These calculated values have been blurred a little, so none is exact

Formula, Symmetry, Case, Method, Remark, Result
o-HfO2, Pca21, nearest-neighbor pair of an Y atom occupying a Hf site and Ti substituting for Hf, approximate HSE06, -, energy released by the reaction Ti_Hf(0) + Y_Hf(0) → Ti_Hf–Y_Hf(0) 0.37 eV
beta-Ga2O3, -, In on Ga's site next to Li on Ga's site, approximate HSE06, the host may rearrange around In_Ga–Li_Ga(+2), association energy for In_Ga(0) + Li_Ga(+1) + h⁺ → In_Ga–Li_Ga(+2) 0.08 eV
c-BN, -, Si on B's site next to Si on B's site, approximate HSE06, -, stabilization energy of the pair in Si_B(-1) + Si_B(+1) → Si_B–Si_B(0) 2.3 eV
α-Al2O3, -, complex of substitutional Ge on the Al sublattice and a V_O vacancy, approximate HSE06, Ge_Al–v_O(-3) can rearrange into a lower defect; Ge_Al–v_O can rearrange into a lower defect; some electrons of Ge_Al(-3) may be the host's own, complex binding energy for total charge -3 3.53 eV
α-quartz GeO2, P3121, complex of a Si_Ge substitution and yttrium in place of one germanium atom, approximate HSE06, Si_Ge–Y_Ge can rearrange into a lower defect, 0/-1 ionization level above the VBM 1.34 eV
zinc-blende GaP, -, interstitial H atom adjacent to the P monovacancy, approximate HSE06, v_P–H_i(-2) can rearrange into a lower defect; v_P–H_i can rearrange into a lower defect; v_P can rearrange into a lower defect, "energy lowering upon pairing, v_P(-1) + H_i(-1) → v_P–H_i(-2) 1.35 eV"
diamond cubic Si, Fd-3m, S-on-Si substitution as a nearest neighbour of B substituting for Si, approximate HSE06, -, binding energy in the neutral charge state 1.02 eV
4H-SiC, -, C on the Si site next to O at a C site, approximate HSE06, -, binding energy of the pair in charge state 0 2.39 eV
TiC, -, "substitutional Ta on the Ti sublattice diffusing with a Ti vacancy, rock-salt", approximate r2SCAN, "The search reached its limit of time before it had tried every likely hop, so a lower path is likelier than usual; The C atoms round a vacancy of Ti can bond to each other in many ways, of which a search meets only some", migration energy (in all three dimensions) 7.33 eV
zinc-blende GaAs, -, C atom occupying an As site paired with Ga in place of one As atom, approximate HSE06, -, binding energy (positive if they attract) (C_As(-1) + Ga_As(+1) → C_As–Ga_As(0)) 0.27 eV
bixbyite In2O3, Ia-3, Zn_In-F_i complex, approximate HSE06, Zn_In–F_i can rearrange into a lower defect; F_i can rearrange into a lower defect, fixed-charge binding energy for Zn_In(-1) + F_i(0) → Zn_In–F_i(-1) 0.45 eV
diamond (C), -, first-neighbour pair formed by C at an interstitial site and an extra H atom between lattice sites, approximate HSE06, -, ε(0/-1) − E_V 4.05 eV
α-quartz SiO2, -, tin atom occupying a silicon site next to a copper interstitial, approximate HSE06, -, pair binding energy (Sn_Si(0) + Cu_i(+2) → Sn_Si–Cu_i(+2)) 0.03 eV
"zircon, ZrSiO4", -, aluminum substituting for silicon paired with fluorine substituting for oxygen, approximate HSE06, -, fixed-charge binding energy (q = +1) 0.4 eV
MgO, Fm-3m, Ga_Mg substitution paired with a titanium atom occupying a magnesium site, approximate HSE06, -, transition level above valence band (+2/+1) 4.59 eV
alpha-GaN, -, Zn_Ga-V_Ga pair, approximate HSE06, Zn_Ga–v_Ga(+1) can rearrange into a lower defect; the host may rearrange around Zn_Ga–v_Ga(+1); Zn_Ga–v_Ga can rearrange into a lower defect, "energy lowering upon pairing, Zn_Ga(0) + v_Ga(+1) → Zn_Ga–v_Ga(+1) 2.13 eV"
"hafnon, HfSiO4", -, complex of a La atom occupying a Hf site and a vacancy on the O site, approximate HSE06, -, ε(+1/-1) referenced to the valence band edge 4.35 eV
SiGe, F-43m, "interstitial Sb diffusion, ordered zinc-blende, charge +1", approximate HSE06, "In r2SCAN a form with the displaced host atom further from the guest, or the host further rearranged, lies up to 0.2 eV below the lowest compact form; In r2SCAN the search met a form with two or more host atoms on other elements' sites, 1.3 eV under the path's top", kinetic barrier to long-range diffusion (in all three dimensions) 1.01 eV
YF3, -, "Fe(i)(+3), orthorhombic, unpaired electrons: 5", approximate r2SCAN, -, migration barrier (along [0 1 0]) 1.96 eV
2H-WS2, P63/mmc, N at a S site beside substitutional C on the S sublattice, approximate HSE06, C_S–N_S(-2) has its parts in two layers, transition level above valence band (-1/-2) 1.35 eV
sinoite (Si2N2O), -, vacancy on the Si site, approximate HSE06, the host may rearrange around v_Si(-2); v_Si(-3) may not be converged; v_Si can rearrange into a lower defect, -2/-3 level relative to the VBM 3.91 eV
litharge-type SnO, -, In_Sn-N_O pair, approximate HSE06, -, E(-1/-2) − E_VBM 0.24 eV
zinc-blende InP, -, Zn occupying one In site immediately neighbouring P on the In sublattice, approximate HSE06, -, binding energy (positive if they attract) (between neutral defects) 1.41 eV
β-Si3N4, -, one Ti atom in place of a host Si atom directly beside a vacancy left by a missing Si atom, approximate HSE06, the host may rearrange around Ti_Si–v_Si(-1); the host may rearrange around Ti_Si–v_Si(-2); Ti_Si–v_Si can rearrange into a lower defect, position of the -1/-2 level above the VBM 0.82 eV